Predictions of a model fitted to DFT for possibly hypothetical materials.

[ML-r2SCAN+rVV10 with HSE06 band edges] SrTiO3(110)/Ge(110) heterojunction, coincidence cell 3: valence band step from Ge to SrTiO3 = -3.48 eV
[ML-r2SCAN+U] K2CrBiAsO8 (P4bm, no. 100): conduction-band effective mass = 10.9 mₑ